Machine-learning estimates, not calculations

Zr2Ni(110) deposited on Ti(10-10); ML-estimated r²SCAN+rVV10; interfacial work of separation 3.97 J/m2
cubic GeTe(111) deposited on KLaS2(0001); ML-estimated r²SCAN+rVV10; interfacial work of separation 0.65 J/m2
TiN(001) on MgWO4(−111) (wolframite structure); ML-estimated r²SCAN+rVV10 (remark: this method failed a lab check: a work of adhesion's change between two substrates); interfacial work of separation 1.06 J/m2
P63/mmc WB2(0001) on F-43m AlP(111)B; ML-estimated r²SCAN+rVV10 (remark: this method failed a lab check: work of separation); interfacial work of separation 3.65 J/m2